Estimates for ideal, clean interfaces

Fm-3m Ag(110) on Pm-3m Pd3Sn(111) by surrogate r2SCAN+rVV10 => work of separation 2.18 J/m²
cubic HoTl(100) on a bcc Li(100) substrate by surrogate r2SCAN+rVV10 => work of separation 1.73 J/m²
cubic ScAs(100) on a Heusler Co₂FeSi(110) substrate by surrogate r2SCAN+rVV10 => work of separation 2.23 J/m²
pyrochlore Bi₂Ru₂O₇(111) on an AlB2-type ThNi₂(10-10) substrate by surrogate r2SCAN+rVV10 => work of separation 4.27 J/m²